| formula | symmetry | theory | permittivity at 633 nm (ε2) |
|---|---|---|---|
| monoclinic B2LaPd5Sr4W3 | Cc | ML-DFT (r2SCAN) | 15.6 |
| tetragonal AuCoGe2N | P4/mmm | ML-DFT (r2SCAN) | 20.2 |
| orthorhombic HfLa3P4 | Cmmm | ML-DFT (r2SCAN) | 9.3 |
| Mn3RuIr4 | Pmmm | ML-DFT (r2SCAN) | 43.3 |
| hexagonal Al9Cu2Re3Si6Sr | P6/mmm | ML-DFT (r2SCAN) | 18.0 |
| Ru2RhGa3 | P4/mmm | ML-DFT (r2SCAN) | 9.3 |
| VCrMn | P4/nmm | ML-DFT (r2SCAN) | 21.5 |
| monoclinic AsGe2Ni8 | C2/m | ML-DFT (r2SCAN) | 17.4 |
| monoclinic Ca8In2Zn | C2/m | ML-DFT (r2SCAN) | 13.4 |
| hexagonal AuBa2Zn | P63/mmc | ML-r2SCAN+rVV10 | 8.5 |
| tetragonal AgAuCdCuIn4Se8 | I-4 | ML-r2SCAN+rVV10 | 2.4 |
| tetragonal CrPdPt2 | P4/mmm | ML-DFT (r2SCAN) | 22.8 |
| orthorhombic Ba8In6Mg12PdRh | Cmcm | ML-DFT (r2SCAN) | 16.2 |
| rhombohedral Ba2CdSc6Zn | R-3 | ML-DFT (r2SCAN) | 15.5 |
| tetragonal AuGe2LaZn | I-4m2 | ML-DFT (r2SCAN) | 20.8 |
| tetragonal CuZr8 | I4/mmm | ML-DFT (r2SCAN) | 19.2 |
| hexagonal BaHfSe2 | P63/mmc | ML-r2SCAN+rVV10 | 6.2 |
| BaAu2Mg2 | C2/c | ML-DFT (r2SCAN) | 12.0 |
| monoclinic AlRh2Te6 | C2/m | ML-r2SCAN+rVV10 | 19.4 |
| monoclinic AgAuPd3 | C2/m | ML-DFT (r2SCAN) | 17.8 |
| orthorhombic Ag8Ga2Sn | Imm2 | ML-DFT (r2SCAN) | 16.4 |
| tetragonal Bi2Rb2SSc2 | I4/mmm | ML-r2SCAN+rVV10 | 8.3 |
| tetragonal AuSb4SnZr10 | I422 | ML-DFT (r2SCAN) | 15.3 |
| cubic AgAlLaSr | F-43m | ML-DFT (r2SCAN) | 17.1 |